## ScNb₃O₆ [P6̄2m]
ML-r2SCAN results
electron effective mass m*: 1.79 mₑ

## Be₃In₄Si₃B₂N₁₂ [Pc]
ML-r2SCAN results
electron effective mass m*: 0.36 mₑ

## Pt₃TeO₈ [P6₃mc]
ML-r2SCAN results
electron effective mass m*: 1.46 mₑ

## SrPbI₂ [R3̄m]
ML-r²SCAN+rVV10 results
electron effective mass m*: 0.34 mₑ